According to ML-r2SCAN with HSE06's shift, a-(ZrO2)0.39(SnO2)0.21(ZnO)0.2(MgO)0.2 (remark: a learned potential made the glass; this method failed a lab check) has a refractive index at 633 nm of 2.037.
According to ML-r2SCAN with HSE06's shift, amorphous Sr69Zr21B10 oxide (remark: a learned potential made the glass; this method failed a lab check) has a refractive index at 633 nm of 1.861.
According to ML-r2SCAN with HSE06's shift, a-Al48C3N33H16 (at.%, ρ = 2.497 g/cm³) (remark: a learned potential made the glass; this method failed a lab check) has a refractive index at 633 nm of 2.218.
According to ML-r2SCAN with HSE06's shift, amorphous Ta55Ti30La15 oxide (remark: a learned potential made the glass; this method failed a lab check) has a refractive index at 633 nm of 2.171.
According to ML-r2SCAN with HSE06's shift, a-In₂₁.₂Zn₁₁.₆Ga₅Sn₃.₇O₅₈.₄ (remark: a learned potential made the glass; this method failed a lab check) has a refractive index at 633 nm of 2.100.
At the ML-r2SCAN with HSE06's shift level, a-(TiO2)0.824(Ta2O5)0.176 (remark: a learned potential made the glass; this method failed a lab check) shows a refractive index at 633 nm of 2.327.
According to ML-r2SCAN with HSE06's shift, amorphous Si49La27Zr24 oxide (remark: a learned potential made the glass; this method failed a lab check) has a refractive index at 633 nm of 1.822.
At the ML-r2SCAN with HSE06's shift level, a-(SiO2)0.582(MgO)0.319(Y2O3)0.077(B2O3)0.022 (remark: a learned potential made the glass; this method failed a lab check) shows a refractive index at 633 nm of 1.626.
At the ML-r2SCAN with HSE06's shift level, amorphous Si42Zr34La24 oxynitride with 39% N (remark: a learned potential made the glass; this method failed a lab check) shows a refractive index at 633 nm of 2.143.
At the ML-r2SCAN with HSE06's shift level, a-(HfO2)0.832(Ta2O5)0.065(ZrO2)0.086(Al2O3)0.016 (remark: a learned potential made the glass; this method failed a lab check) shows a refractive index at 633 nm of 2.106.
According to ML-r2SCAN with HSE06's shift, amorphous Zr oxynitride with 68% N (remark: a learned potential made the glass; this method failed a lab check) has a refractive index at 633 nm of 2.73.
At the ML-r2SCAN with HSE06's shift level, amorphous Ni53B38Zn5P4 oxide (remark: a learned potential made the glass; this method failed a lab check) shows a refractive index at 633 nm of 1.770.